Surrogate-model predictions

Nb<sub>2</sub>Se<sub>3</sub>(10-1) (P2<sub>1</sub>/m) grown on InGaP<sub>2</sub>(112) (P-4m2) [zincblende (110)] was studied in surrogate r²SCAN+rVV10 (remark: this method failed a lab check: work of separation), where its separation work equals 0.36 J/m^2.
Within surrogate r²SCAN+rVV10, Ta<sub>2</sub>GaC(0001) (P6<sub>3</sub>/mmc) grown on RbI(110) (Fm-3m) (remark: this method failed a lab check: work of separation) is found to have a separation work of 0.52 J/m^2.
V<sub>2</sub>AlC(0001) (P6<sub>3</sub>/mmc) grown on Pb(111) (Fm-3m) was studied in surrogate r²SCAN+rVV10, where its separation work equals 2.75 J/m^2.
Within surrogate r²SCAN+rVV10, Fd-3m LiGa(111) on F-43m CuCl(100) (remark: this method failed a lab check: work of separation) is found to have a separation work of 1.22 J/m^2.
Within surrogate r²SCAN+rVV10, Nb<sub>3</sub>S<sub>4</sub>(11-20) (P6<sub>3</sub>/m) grown on NbP(001) (I4<sub>1</sub>md) is found to have a separation work of 2.51 J/m^2.
LiTl(110) (Pm-3m) grown on Ti(10-10) (P6<sub>3</sub>/mmc) was studied in surrogate r²SCAN+rVV10, where its separation work equals 2.22 J/m^2.
Within surrogate r²SCAN+rVV10, Im-3m V(110) on P4/mmm FeNi(101) is found to have a separation work of 5 J/m^2.
Within surrogate r²SCAN+rVV10, ZrSe<sub>3</sub>(001) (P2<sub>1</sub>/m) grown on Si<sub>3</sub>Ge(112) (P-4m2) [diamond structure (110)] is found to have a separation work of 0.73 J/m^2.